{"formula": "La3BeInS7 (lanthanum beryllium indium sulfide)", "sg": "P63", "xc": "ML-r²SCAN", "elastic stiffness constant C33 [GPa]": 78}
{"formula": "Y2Ga3Mn4 intermetallic", "sg": "C2/m", "xc": "ML-r²SCAN", "elastic stiffness constant C33 [GPa]": 148}
{"formula": "SrGa10Sn2Ge6Ir", "sg": "P2/m", "xc": "ML-r²SCAN", "elastic stiffness constant C33 [GPa]": 119}
{"formula": "Ba2Ta2Ir", "sg": "Cmmm", "xc": "ML-r²SCAN", "elastic stiffness constant C33 [GPa]": 51}
{"formula": "CaAuSn2Al intermetallic", "sg": "Imm2", "xc": "ML-r²SCAN", "elastic stiffness constant C33 [GPa]": 96}
{"formula": "IrSnGe3", "sg": "P3121", "xc": "ML-r²SCAN", "elastic stiffness constant C33 [GPa]": 190}
{"formula": "CaCuRh intermetallic", "sg": "C2/m", "xc": "ML-r²SCAN", "elastic stiffness constant C33 [GPa]": 138}
{"formula": "Ti2MoNi intermetallic", "sg": "P4/mmm", "xc": "ML-r²SCAN", "elastic stiffness constant C33 [GPa]": 264}
{"formula": "ScCu7Al5 intermetallic", "sg": "Imm2", "xc": "ML-r²SCAN", "elastic stiffness constant C33 [GPa]": 252}
{"formula": "Pt2Ru2AgGa4La3", "sg": "P-3m1", "xc": "ML-r²SCAN", "elastic stiffness constant C33 [GPa]": 123}
{"formula": "Nb4Mo3Cu intermetallic", "sg": "Pmmm", "xc": "ML-r²SCAN", "elastic stiffness constant C33 [GPa]": 311}
{"formula": "ZrRhPdAu intermetallic", "sg": "Pmmm", "xc": "ML-r²SCAN", "elastic stiffness constant C33 [GPa]": 285}
{"formula": "WO5P", "sg": "C2/c", "xc": "ML-r2SCAN+U", "elastic stiffness constant C33 [GPa]": 197}
{"formula": "Ba2Mg3ZnSb4 (barium magnesium zinc antimonide)", "sg": "P-4m2", "xc": "ML-r2SCAN+rVV10", "elastic stiffness constant C33 [GPa]": 68}
{"formula": "BaIrGe3 (barium iridium germanide)", "sg": "I4mm", "xc": "ML-r²SCAN", "elastic stiffness constant C33 [GPa]": 153}
{"formula": "Zn6PuLi11B3O18", "sg": "C2/c", "xc": "ML-r²SCAN", "elastic stiffness constant C33 [GPa]": 160}